Crystal  Symmetry  Case  Functional  Remark  Result
PuMgCsSe₃  Cmcm  -  ML-r2SCAN+rVV10  -  hole mass 2.67 m_e
Sc contact on AlGaSb₂ (001)  -  -  ML-r2SCAN meta-GGA  -  interface energy -1.62 J/m²
non-crystalline Ge₅₃Te₂₈As₁₉  -  -  ML-r2SCAN with HSE06's shift  a learned potential made the glass; this method failed a lab check  estimated Tauc gap 0.35 eV
Na(110) on In2O3(11−20) (corundum structure)  -  -  ML-r2SCAN+rVV10 with HSE06 band edges  -  electron barrier -0.74 eV
silver tungsten sulfide  P4̄2m  Sᵢ, in the growth that favours it most  ML-r2SCAN+rVV10 with HSE06 band edges  further charges may be stable  formation energy with Fermi level in mid gap 1.04 eV
SrMgCrB4C  P3  -  ML-r2SCAN meta-GGA  -  resistivity at 300 K 53 μΩ cm
Pt₂Pd₆In₄Ca₃Sr  I4/mmm  (102) face  ML-r2SCAN meta-GGA  -  work function 3.45 eV
BiLi₂Se₃  P1̄  (101̄) face  an ML model of the study of adsorption in HSE06 (starting from r2SCAN+rVV10's structures)  -  adsorption energy of CO by HSE06 -0.09 eV